formula; symmetry; system; method; remark; result
CdHgTe2; I-42d, tetragonal; (110) facet; ML-DFT-r2SCAN; -; valence band maximum below the vacuum level 5.35 eV
Ni3Ag8Pd6; Fm-3m; -; ML-DFT-r2SCAN; -; elastic shear modulus 42.1 GPa
CaGeLi2O4; I-42m, tetragonal; Na_Ca center; ML-r2SCAN with HSE06 band edges; further charges may be stable; (−1/0) thermodynamic transition level above the valence band edge 1.32 eV
a-Hf0.71Ta0.11Nb0.1La0.08O2.065; -; -; ML-DFT-r2SCAN; a learned potential made the glass; low-frequency dielectric constant 20.1